an ML model of the study of a defect (r²SCAN+rVV10, against HSE06's band edges) predicts that interstitial Si (Siᵢ) in lead(II) sulfide in Cmcm (remark: further charges may be stable) has a defect's formation energy in mid-gap, under the growth that favours it of 1.25 eV.
ML-r²SCAN+rVV10 with HSE06 band edges predicts that an Ag (111) coating on TeO₂ (100) (paratellurite structure) has an electron barrier of 1.57 eV.